Estimates from a network trained on simulations for materials that may not exist (not simulated directly).

ML-r²SCAN+rVV10 run on Sb(0001)/Na2O(110) interface (remark: this method failed a lab check) finished: interfacial cleavage energy = 0.60 J/m²
ML-r²SCAN+rVV10 run on Na4CdP2 [Pmn2_1], temperature: 300 finished: isotopically pure average lattice thermal conductivity at 300 K (r2SCAN, BTE) = 1.06 W m-1 K-1
ML-r²SCAN run on BaBiO2F(010) slab [Cmcm], from the bulk band edges finished: E_vac − E_VBM = 5.27 eV
ML-HSE06 run on NiInF6 [R-3] finished: predicted energy band gap = 3.15 eV
ML-r²SCAN with hybrid band edges run on amorphous Ba0.7Ti0.3O1.3–1L-MoTe2 interface (remark: a learned potential made the glass; this method failed a lab check) finished: conduction band offset ΔEc (positive if lower in MoTe2) = 2.96 eV
ML-r²SCAN+rVV10 run on vacancy-ordered double perovskite Cs2PdI6(110) slab, from the bulk band edges finished: E_vac − E_VBM = 6.05 eV
ML-r²SCAN run on a-SiO2/(Nb,P)Ox/a-HfO2 (Nb:P = 50:50 in the interlayer) (remark: a learned potential made the glass; this method failed a lab check; the HfO2 is largely crystalline) finished: gate threshold voltage shift = -0.383 V
ML-r²SCAN run on OGe4 [P3_121] (remark: without LO-TO splitting) finished: ω_max(Γ) = 502 cm^-1
ML-r²SCAN+rVV10 run on Sr8P5I [I-4] finished: average electron effective mass = 0.74 mₑ
ML-HSE06 run on TiPt2F8 [C2/m] finished: electronic part of the relative permittivity (εel) = 3.24
ML-r²SCAN with HSE06 band edges run on BeSe [F-43m], Li on Be's site (remark: further charges may be stable) finished: charge-state transition level (0/1−) referenced to the VBM = 0.49 eV
ML-HSE06 run on Co3Bi4O12 [Im-3] finished: predicted energy band gap = 0.00 eV
ML-r²SCAN+rVV10 run on HfO2–Al2O3–Y2O3 glass (67.5 mol% HfO2, 23.8 mol% Al2O3, 8.6 mol% Y2O3) (remark: a learned potential made the glass) finished: ρ = 7.09 g/cc
ML-r²SCAN+rVV10 with HSE06 band edges run on I4/mmm TiAl3(112) on F-43m BAs(110) (remark: this method failed a lab check) finished: Schottky barrier height for electrons = 1.28 eV
ML-r²SCAN+rVV10 run on ScSb(100)/cubic GeTe(100) interface (remark: this method failed a lab check) finished: work of separation (WoS) = 0.69 J/m²
ML-r²SCAN+rVV10 with HSE06 band edges run on F-43m GaSb(100) on Fm-3m CaTe(100), fit 2 finished: valence band offset ΔEv (positive if lower in CaTe) = 1.24 eV
ML-HSE06 run on Li3GaGeS5 [Pna21] finished: predicted energy band gap = 3.84 eV
an ML model of a learned potential run on amorphous Si78Al15Sm7 oxynitride with 20% N finished: ρ = 2.79 g/cc
ML-r²SCAN+rVV10 with HSE06 band edges run on RuAl(110)/Y2Si2O7(110) interface finished: Schottky barrier height for electrons = 2.42 eV
ML-HSE06+SOC run on GaAs/ZnSe0.8125Te0.1875 on GaAs(001) (remark: this method failed a lab check) finished: conduction band offset ΔEc (positive if lower in GaAs) = 0.15 eV
ML-r²SCAN run on PtSn2 contact on Si(100), with interfacial P finished: interfacial energy σ = 0.61 J/m²
ML-r²SCAN run on Mg6ZnIn2Ga3 [P-42m] finished: Drude plasma energy ħΩ_p = 7.85 eV
ML-r²SCAN+rVV10 run on Si25Te56S19 glass (at.%) (remark: a learned potential made the glass) finished: ρ = 4.10 g/cc
ML-r²SCAN run on Hf5Ge4 [P4_12_12], Ge/Hf site exchange, charge: 0 finished: swap energy ΔE_swap for two nearby atoms = 4.51 eV
ML-r²SCAN+rVV10 run on GeAs3Se6 [R3] finished: average linear thermal expansion coefficient at 300 K = 14.8 10⁻⁶/K
ML-HSE06 run on Pb2NiTi2O7Br [P4bm] finished: predicted energy band gap = 2.23 eV
ML-r²SCAN run on HfLu/amorphous SiO2 gate stack (remark: a learned potential made the glass) finished: unrelaxed Wad = 3.28 J/m²
ML-HSE06 run on SmBi2O4I [P4/mmm] (remark: 4f levels left out) finished: predicted energy band gap = 2.14 eV
ML-PBEsol+SOC run on SrIr2Ga2 [I4/mmm] finished: intrinsic resistivity at 300 K = 27.3 μΩ-cm
ML-r²SCAN run on ZnSiO2 [P-6m2] finished: predicted energy band gap = 0.00 eV
ML-r²SCAN+rVV10 with HSE06 band edges run on NiSb2(010) on ε-GaSe(0001) (remark: this method failed a lab check) finished: Schottky barrier height for electrons = 0.92 eV
an ML model of a learned potential run on SiO2–La2O3–Ta2O5 glass (83 mol% SiO2, 8.8 mol% La2O3, 8.2 mol% Ta2O5) finished: ρ = 3.52 g/cc